Estimates for ideal, clean interfaces

Crystal, Theory, Work of separation [J/m²]
P-31m Ta2N(10-10) on Pnma IrGe(001), ML-predicted r2SCAN+rVV10, 3.77
Fm-3m NbC(100) on Fm-3m InTe(111), ML-predicted r2SCAN+rVV10, 0.91